Surrogate-model predictions

1. monoclinic hafnium oxide (P21/c), carbon–lutetium defect pair (C_i–Lu_Hf): estimated HSE (remark: shallow levels aren't counted) transition level above valence band (+3/0) 3.07 eV
2. 4H-silicon carbide (P63mc), magnesium–fluorine defect pair (MgSi–FC): ML-predicted HSE (remark: shallow levels aren't counted) transition level above valence band (+1/0) 1.83 eV
3. alpha-Al2O3 (R-3c), Cl on O's site next to Li on Al's site: surrogate HSE (remark: shallow levels aren't counted) transition level above valence band (+1/0) 1.26 eV
4. beta-gallium oxide (C2/m), manganese–carbon defect pair (Mn_i–C_O): ML-estimated HSE (remark: shallow levels aren't counted) transition level above valence band (0/-1) 3.82 eV